Machine-learning estimates, not calculations

alpha-Al2O3, Ni at an interstitial site neighboring Al-site Mg; ML-HSE06 (remark: shallow levels aren't counted); (0/+) charge transition level above the VBM 3.32 eV
h-BN (P6_3/mmc, no. 194), B-site Sb neighboring B-site Li; ML-HSE06 (remark: shallow levels aren't counted); (0/+) charge transition level above the VBM 1.55 eV
InGaZnO4 (P2/m, no. 10), vacant Ga site neighboring Ga-site Si, ordered alloy structure; ML-predicted HSE06 (remark: shallow levels aren't counted); (2−/+) charge transition level above the VBM 1.38 eV
cubic ZnS, C at an interstitial site neighboring S-site Te; ML-predicted HSE06 (remark: shallow levels aren't counted); (+/2+) charge transition level above the VBM 0.98 eV
cubic GaAs, Ga-site Ti neighboring As-site N; ML-estimated HSE06 (remark: shallow levels aren't counted); acceptor ionization energy (−/0) 1.32 eV
wurtzite GaN (P63mc), Mo on Ga's site next to interstitial Co; ML-predicted HSE06 (remark: shallow levels aren't counted); (+/2+) charge transition level above the VBM 1.79 eV
2H-WSe2, W-site Lu neighboring W-site Cu; surrogate HSE06 (remark: shallow levels aren't counted); (3−/2−) charge transition level above the VBM 1.1 eV
cubic Y2O3 (Ia-3, no. 206), Y-site Zn neighboring Y-site Cd; ML-HSE06 (remark: shallow levels aren't counted); (4−/2−) charge transition level above the VBM 5.58 eV
wurtzite ZnO, Zn-site P neighboring Zn-site Cd; ML-HSE06 (remark: shallow levels aren't counted); (+/3+) charge transition level above the VBM 1.74 eV
alpha-quartz SiO2 (P3221), C on O's site next to interstitial Be; ML-predicted HSE06 (remark: shallow levels aren't counted); acceptor ionization energy (−/0) 6.92 eV
hexagonal La2O3 (P-3m1), Sn on La's site next to interstitial Cl; surrogate HSE06 (remark: shallow levels aren't counted); (0/+) charge transition level above the VBM 2.35 eV
cubic InP (F-43m, no. 216), P-site Te neighboring P on the In site; ML-predicted HSE06 (remark: shallow levels aren't counted); (+/3+) charge transition level above the VBM 0.25 eV
beta-Ga2O3 (C2/m), Ag on Ga's site next to C on O's site; surrogate HSE06 (remark: shallow levels aren't counted); (2−/−) charge transition level above the VBM 3.52 eV
rutile SnO2 (P4_2/mnm, no. 136), Fe at an interstitial site neighboring Sn-site In; ML-predicted HSE06 (remark: shallow levels aren't counted); (+/2+) charge transition level above the VBM 1.32 eV
4H-SiC, Si-site Li neighboring C-site F; surrogate HSE06 (remark: shallow levels aren't counted); (2−/−) charge transition level above the VBM 2.23 eV
CuAu-I ordered InGaAs2 (P-4m2), B on In's site next to interstitial N, an ordered alloy; ML-HSE06 (remark: shallow levels aren't counted); (0/+) charge transition level above the VBM 0.25 eV
zinc-blende GaP (F-43m, no. 216), Ga-site Re neighboring P-site F; estimated HSE06 (remark: shallow levels aren't counted); acceptor ionization energy (−/0) 1.78 eV
diamond cubic Si, Ni at an interstitial site neighboring a Ti substitutional; estimated HSE06 (remark: shallow levels aren't counted); (0/+) charge transition level above the VBM 0.17 eV
m-HfO2, N at an interstitial site neighboring Hf-site Be; surrogate HSE06 (remark: shallow levels aren't counted); acceptor ionization energy (−/0) 2.88 eV
wurtzite AlN, Al-site Mn neighboring Al-site Mn; ML-HSE06 (remark: shallow levels aren't counted); (2−/−) charge transition level above the VBM 3.06 eV
monoclinic ZrO2 (P2_1/c, no. 14), Zr-site W neighboring Zr-site Sn; ML-estimated HSE06 (remark: shallow levels aren't counted); (2−/0) charge transition level above the VBM 4.17 eV
2H-MoS2, O at an interstitial site neighboring S-site P; ML-estimated HSE06 (remark: shallow levels aren't counted); acceptor ionization energy (−/0) 0.19 eV
ZnTe (F-43m, no. 216), Zn-site Zr neighboring Zn-site B; estimated HSE06 (remark: shallow levels aren't counted); (−/+) charge transition level above the VBM 2.03 eV
wurtzite BeO (P63mc), S on O's site next to interstitial C; estimated HSE06 (remark: shallow levels aren't counted); (2+/4+) charge transition level above the VBM 1.8 eV